Learned estimates of DFT results (not simulated directly).

With ML-r²SCAN, we obtain for a dilute V dopant in calcium (Ca) in P6₃/mmc a solution energy relative to the elemental solute of 1.29 eV.
With ML-r²SCAN, we obtain for a dilute Ti dopant in hafnium (Hf) in P6₃/mmc a solution energy relative to the elemental solute of 0.21 eV.